Properties predicted by machine learning for possibly hypothetical materials:

## Si$_6$PtSn$_2$ [P-62m]
ML-r²SCAN results
remark: probably metallic, and in good metals electrons carry most of the heat
minimum lattice thermal conductivity κ$_{min}$: 0.705 W m-1 K-1

## Y8LaSi3S4 [R-3m]
ML-r²SCAN results
remark: probably metallic, and in good metals electrons carry most of the heat
minimum lattice thermal conductivity κ$_{min}$: 0.813 W m-1 K-1